Estimates, from a fitted model

# ML-estimated band-gap energy [eV]; ML-estimated volume per atom [Å³]; ML-estimated Debye temperature [K]
Rb$_2$Cr$_2$TeSe$_4$O$_{14}$ 2.86, 15.45, 288
CsPb0.08Ge0.92Br3 2.30, 36.4, 140
strontium iron iridium oxide Sr$_3$Fe$_2$IrO$_9$ 1.01, 12.22, 391
Cd$_{0.2}$Ga$_{0.72}$Sb$_{0.8}$Te$_{0.28}$ 0.70, 29.9, 229
Rb0.96Cs0.04LaS3 2.69, 28.9, 220
SiP$_{0.8}$As$_{0.2}$ 1.77, 20.9, 353
Rb2ZnGe3Se8 2.27, 29.2, 173
Si$_{0.93}$Ga$_{0.07}$ (Fd$\bar{3}$m) 0.95, 20.3, 553
manganese rubidium oxide MnRb$_2$O$_3$ (C2/m) 1.55, 17.49, 269
strontium lanthanum zinc oxide SrLa$_2$ZnO$_5$ 4.75, 14.60, 393
PBi(TeO$_4$)$_2$ (P2$_1$/c) 3.51, 14.27, 282
gallium indium selenide Ga$_{0.93}$In$_{0.07}$Se 2.00, 24.7, 209
BiSCl$_{0.9}$I$_{0.1}$ 1.82, 25.9, 162
barium magnesium tin oxide Ba$_2$Mg$_2$Sn$_3$O$_{10}$ 3.58, 13.18, 455
lithium zinc silver chloride Li$_{1.97}$ZnAg$_{0.03}$Cl$_4$ 5.62, 20.1, 281
MgS$_{0.95}$Mo$_{0.05}$O$_4$ 5.04, 11.59, 586